Machine-learning estimates, not calculations

When a nearest-neighbor I(O)–Be(Hf) pair in monoclinic hafnium oxide (space group P21/c) is calculated with ML-HSE (remark: shallow levels aren't counted), the ε(+/−) − Ev is 2.03 eV.